Approximate values: calculated results with some random noise added.

The value we adopt for the approximate HSE06 hybrid DFT metastable (3+/2+) charge transition level below the CBM of B on Mg's site next to N on O's site in MgO (Fm-3m) is 4.8 eV.
Going by approximate HSE06 hybrid DFT, the metastable (+/0) charge transition level below the CBM for an oxygen interstitial complexed with a nitrogen interstitial in c-Si should be about -0.01 eV.
Density functional theory with approximate HSE06 hybrid DFT puts the metastable (2-/3-) charge transition level below the CBM for an oxygen interstitial complexed with silicon on the nitrogen site in beta-Si$_3$N$_4$ (remark: Si_N–O_i can rearrange into a lower defect) at 1.70 eV.
Evaluating the metastable (4+/3+) charge transition level below the CBM for C on O's site next to In on Hf's site in monoclinic HfO2 (P21/c) with approximate HSE06 hybrid DFT gives 3.96 eV.
The metastable (3+/2+) charge transition level below the CBM for a carbon-for-nitrogen substitution in wurtzite GaN (No. 186) (remark: the host may rearrange around C_N(+3)), according to approximate HSE06 hybrid DFT, is 2.5 eV.
Next is a selenium vacancy defect complexed with an indium-for-zinc substitution in sphalerite ZnSe, where approximate HSE06 hybrid DFT puts the metastable (+/0) charge transition level below the CBM at 0.74 eV.
We consider a strontium-for-hafnium substitution complexed with a sulfur-for-oxygen substitution in monoclinic HfO$_2$ (No. 14), for which the approximate HSE06 hybrid DFT metastable (3+/2+) charge transition level below the CBM is about 4.9 eV.
This section concerns a native oxygen interstitial complexed with a native oxygen interstitial in cubic Y$_2$O$_3$, whose metastable (-/2-) charge transition level below the CBM in approximate HSE06 hybrid DFT is about 4.2 eV.
For a sulfur-for-oxygen substitution complexed with an indium-for-hafnium substitution in monoclinic HfO$_2$ (No. 14) (remark: In_Hf–S_O(+7) may not be converged; a level of In_Hf–S_O may be missing), we find the approximate HSE06 hybrid DFT metastable (7+/6+) charge transition level below the CBM to be 4.11 eV.
Approximate HSE06 hybrid DFT predicts the metastable (5+/4+) charge transition level below the CBM for a titanium-for-zirconium substitution complexed with a carbon-for-oxygen substitution in monoclinic ZrO$_2$ (No. 14) to be about 3.8 eV.
In this work, the metastable (0/-) charge transition level below the CBM for As on Te's site in zinc-blende CdTe (F-43m) at the approximate HSE06 hybrid DFT level is about 1.1 eV.
The entry for a magnesium-for-boron substitution complexed with a magnesium-for-boron substitution in h-BN (remark: Mg_B–Mg_B can rearrange into a lower defect) records the approximate HSE06 hybrid DFT metastable (0/-) charge transition level below the CBM as 2.49 eV.
In the case of a zinc-for-gallium substitution complexed with a beryllium-for-gallium substitution in wurtzite GaN (No. 186) (remark: the host may rearrange around Be_Ga–Zn_Ga(+1)), the metastable (+/0) charge transition level below the CBM from approximate HSE06 hybrid DFT is about 2.10 eV.
Question: For a nitrogen interstitial complexed with a fluorine-for-oxygen substitution in monoclinic HfO$_2$ (remark: F_O–N_i can rearrange into a lower defect), what is the metastable (0/-) charge transition level below the CBM in approximate HSE06 hybrid DFT? Answer: about 1.52 eV.
For a system consisting of a carbon-for-oxygen substitution complexed with a carbon-for-oxygen substitution in monoclinic ordered Hf$_{0.5}$Zr$_{0.5}$O$_2$ (No. 7, ordered alloy) (remark: the host may rearrange around C_O–C_O(+6); C_O–C_O(+6) may not be converged; a level of C_O–C_O may be missing), the approximate HSE06 hybrid DFT metastable (6+/5+) charge transition level below the CBM is about 2.6 eV.
The predicted metastable (0/-) charge transition level below the CBM for interstitial O in monoclinic HfO2 (P21/c), using approximate HSE06 hybrid DFT, is 2.91 eV.
